Estimates only: a machine-learned model predicted what each named method would give, and no value below is a calculation or measurement. Some random noise has been added.

If you need the segregation energy (final minus initial energy as the dopant leaves the semiconductor interior for the best interface site) for P at a site normally held by Si at the boundary between Si(100) and a film of amorphous Al₂Ti₂O₇ (remark: an idealized interface; a learned potential made the glass), surrogate r²SCAN gives -0.72 eV.
What does surrogate HSE give for the E_bind (neutral defects, positive = bound) of S on N's site next to interstitial O in BN (F-43m)? 2.77 eV.
With the surrogate HSE functional, the complex binding energy for neutral defects (positive means attraction) for the complex formed by an interstitial Cu atom and an interstitial Nb atom in BN (No. 216) works out to 2.27 eV.
Surrogate HSE complex binding energy (positive = bound) for neutral pair from neutral constituents for the $\mathrm{Au_{Sr}}$-$\mathrm{Ca_{Ti}}$ associate in tetragonal SrTiO$_3$: 0.08 eV.
In surrogate HSE, the E_bind for neutral defects (isolated defects minus complex) associated with a barium–hydrogen defect pair (Ba_In–H_As) in CuAu-I ordered In0.5Ga0.5As (compositionally ordered alloy) is 1.94 eV.
Method: surrogate r²SCAN; property: work of separation (relaxed, with the impurity staying on whichever surface gives the lower energy); structure: molybdenum disilicide-structured WSi₂(001) covered first with N impurities at 2.4e14 cm⁻² and then with NiAl(110) (remark: not checked against measurements); value: 1.9 J/m2.
Note on an interface holding 1.7e14 C atoms per square centimetre between Al(111) and B-terminated aluminium diboride-structured TaB₂(0001) (remark: not checked against measurements): relaxed work of adhesion with surrogate r²SCAN is about 1.5 J/m2.
The pair binding energy for the nearest-neighbour pair of an empty Mo lattice site and the Sb-on-S substitution in single-layer MoS₂ (remark: all defects neutral), according to surrogate HSE, is about 2.0 eV.
Surrogate HSE predicts the binding energy of the complex for neutral pair from neutral constituents (> 0 is attractive) for the P_{As}–Niᵢ center in AlAs to be 0.3 eV.
The surrogate HSE number for the incremental interstitial binding energy of the complex formed when a single Ag interstitial joins a dopant-vacancy complex of composition Se2V in Si (remark: all defects neutral) is 3.3 eV.
The predicted E_bind (neutral pair from neutral constituents, isolated defects minus complex) for a pair made of Ag substituting for Ge and Re substituting for Si (AgGe–ReSi) in zinc blende Si₀.₅Ge₀.₅ (F4̄3m, an ordered alloy), using surrogate HSE, is about 0.8 eV.
For the S(O)-S(O) associate in anatase titanium dioxide (I41/amd), the surrogate HSE binding energy of the complex (neutral defects, positive if bound) is 0.47 eV.
As for interstitial ruthenium next to an oxygen vacancy (Ru_i–V_O) in A-lanthanum oxide, the pairing energy for neutral pair from neutral constituents (positive means attraction) with surrogate HSE comes out at about 2.4 eV.
